Estimated by a model fitted to DFT

estimated HSE06 hybrid DFT predicts that the Hf_Ga–Br_O pair in monoclinic Ga₂O₃ has an E_bind (neutral defects, positive = bound) of -0.82 eV.

estimated HSE06 hybrid DFT gives the Kᵢ–F_O pair in alpha-quartz O₂Si in #154 an E_bind ((F_O-Kᵢ)•• formed from F_O• + Kᵢ•, positive = bound) of -0.86 eV.

ML-HSE06 hybrid DFT predicts that the Nᵢ–Sc_Si pair in 4H-CSi has an E_bind ((Sc_Si-Nᵢ)• formed from Sc_Si× + Nᵢ•, positive = bound) of 1.35 eV.

estimated HSE06 hybrid DFT gives the Y_Zr–Sn_Zr pair in baddeleyite (O₂Zr) an E_bind (Fermi energy at mid-gap, positive = bound) of 0.11 eV.

ML-HSE06 hybrid DFT predicts that the Be_Hf–Ba_Hf pair in monoclinic HfO₂ in #14 has an E_bind ((Ba_Hf-Be_Hf)′′′′ formed from Ba_Hf′′ + Be_Hf′′, positive = bound) of 0.29 eV.

ML-estimated HSE06 hybrid DFT gives Se on Si's site next to interstitial Li in diamond cubic Si in Fd-3m an E_bind (Fermi energy at the valence band edge, positive = bound) of -0.77 eV.

ML-predicted HSE06 hybrid DFT predicts that In on Ga's site next to a vacancy of Ga in wurtzite GaN in P63mc has an E_bind ((In_Ga-V_Ga)• formed from In_Ga× + V_Ga•, positive = bound) of 0.08 eV.

surrogate HSE06 hybrid DFT predicts that the La_In–Fe_Ga pair in GaInO₄Zn in #10 (ordered alloy) has an E_bind ((Fe_Ga-La_In)′ formed from Fe_Ga′ + La_In×, positive = bound) of 0.1 eV.

estimated HSE06 hybrid DFT predicts that Ag on Ga's site next to W on Ga's site in zinc-blende GaAs in F-43m has an E_bind ((Ag_Ga-W_Ga)• formed from Ag_Ga′ + W_Ga••, positive = bound) of 1.16 eV.

ML-estimated HSE06 hybrid DFT gives the Mg_C–In_C pair in cubic diamond (C) an E_bind ((In_C-Mg_C)′ formed from In_C′ + Mg_C×, positive = bound) of 5.71 eV.

ML-predicted HSE06 hybrid DFT gives the Lu_Al–Fe_Al pair in w-AlN an E_bind (Fermi energy at the conduction band edge, positive = bound) of 0.18 eV.

estimated HSE06 hybrid DFT gives Mo on Y's site next to Sn on Y's site in cubic Y2O3 in Ia-3 an E_bind ((Mo_Y-Sn_Y)•• formed from Mo_Y• + Sn_Y•, positive = bound) of 0.07 eV.